Estimates for ideal, clean interfaces

I4/mmm VNi3(112) on Fm-3m VN(100) by ML-predicted r2SCAN+rVV10 → work of separation 2.85 J/m²
Os(0001) on an Y-terminated YB2(0001) substrate by ML-predicted r2SCAN+rVV10 (remark: this method has passed no lab check, and failed one on pairs that react) → work of separation 3.94 J/m²
C2/m NbAs2(20-1)/P63/mmc MnSb(10-11) by ML-predicted r2SCAN+rVV10 → work of separation 1.85 J/m²
Pm-3m PaIr3(100)/P4/mmm SrNb4O6(001) by ML-predicted r2SCAN+rVV10 → work of separation 2.72 J/m²
R-3m Y2C(0001)/P4/mmm NbIr(101) by ML-predicted r2SCAN+rVV10 → work of separation 3.12 J/m²
P4/mmm PdHg(101) on Pnma NiSi(111) by ML-predicted r2SCAN+rVV10 → work of separation 2.53 J/m²
Fm-3m Au(111)/I4/mcm SrS2(100) by ML-predicted r2SCAN+rVV10 (remark: this method failed a lab check: work of separation) → work of separation 1.09 J/m²
Pm-3m TiRe(100)/Pm-3m PrMg(100) by ML-predicted r2SCAN+rVV10 → work of separation 3.5 J/m²
Pmmn Ag3Sn(001)/P-3m1 Ho2O2Se(01-11) by ML-predicted r2SCAN+rVV10 (remark: this method failed a lab check: work of separation) → work of separation 0.78 J/m²
P63/mcm Zr5Ge3(0001) on Fm-3m Au(111) by ML-predicted r2SCAN+rVV10 → work of separation 3.38 J/m²
P21/c Ba3P14(010)/Pa-3 MgSe2(100) by ML-predicted r2SCAN+rVV10 → work of separation 0.38 J/m²
I-4 Ni3P(110) on Immm CsS(101) by ML-predicted r2SCAN+rVV10 (remark: this method failed a lab check: work of separation) → work of separation 0.8 J/m²
I4/mmm Ba2SnO4(001) on Fm-3m Ba2MgWO6(100) by ML-predicted r2SCAN+rVV10 → work of separation 2.55 J/m²
P-62m Pt2Ge(11-21)/Pmmn CuTe(001) by ML-predicted r2SCAN+rVV10 → work of separation 0.84 J/m²
I-42d MgGeAs2(110)/Pm-3m KZnF3(110) by ML-predicted r2SCAN+rVV10 → work of separation 0.98 J/m²
P63/mmc Ti2GaC(0001)/C2/m Pt3Si(110) by ML-predicted r2SCAN+rVV10 → work of separation 5.3 J/m²
P63/mmc V2AlC(10-10)/Pmn21 TaIrTe4(001) by ML-predicted r2SCAN+rVV10 → work of separation 0.81 J/m²
Pnma LaFeO3(100) on Pnma Sb2S3(100) by ML-predicted r2SCAN+rVV10 → work of separation 0.54 J/m²
P6/mmm ScB2(11-20)/I4/mcm Zr2Si(101) by ML-predicted r2SCAN+rVV10 → work of separation 3.22 J/m²
NiAl(110) on a Sn-terminated SrSnO3(010) substrate by ML-predicted r2SCAN+rVV10 (remark: this method failed a lab check: a work of adhesion's change between two substrates) → work of separation 2.03 J/m²
I4/mcm CoSn2(110) on C2/m Al2O3(100) by ML-predicted r2SCAN+rVV10 (remark: this method failed a lab check: work of separation) → work of separation 0.43 J/m²
I4/mmm In(101) on Pm-3m LaPd3(110) by ML-predicted r2SCAN+rVV10 → work of separation 2.77 J/m²
P63/mmc Sc2O2S(0001) on R-3m MgB9N(0001) by ML-predicted r2SCAN+rVV10 → work of separation 1.2 J/m²
Cmcm SrSn(111)/Fd-3m Si(110) by ML-predicted r2SCAN+rVV10 (remark: this method failed a lab check: work of separation) → work of separation 1.6 J/m²